# Output of a DFT surrogate for possibly hypothetical materials

tetragonal Pd$_{2}$Ir$_{3}$Nb [P4/mmm, #123]
functional: ML-r2SCAN
second-order elastic constant C$_{13}$: 207 GPa

Y3Al2InAs2Se12 [P21]
functional: ML-r²SCAN+rVV10 shifted to the HSE06 gap
c-axis refractive index at 589 nm: 3.35

monoclinic Al$_{3}$AcCaOS$_{6}$ [P2$_{1}$, #4]
functional: ML-r2SCAN
Poisson coefficient: 0.283

hexagonal InTe$_{15}$ [P$\bar{6}$m2, #187]
functional: ML-r²SCAN+rVV10
Young's modulus of elasticity: 33.8 GPa

CoTaWO6 [P42nm], at 300 K
functional: ML-r²SCAN+U
phonon frequency below which 50% of the heat is carried: 61.9 cm^-1

monoclinic Ga$_{3}$ZnY [C2, #5]
functional: ML-r2SCAN
r.m.s. Fermi speed: 6.47 ×10⁵ m/s

tetragonal Ga$_{2}$ZnCuSr [P$\bar{4}$m2, #115]
functional: ML-r2SCAN
r.m.s. Fermi speed: 7.64 ×10⁵ m/s

tetragonal Al$_{6}$AuLa [P4/mmm, #123]
functional: ML-r2SCAN
second-order elastic constant C$_{13}$: 64 GPa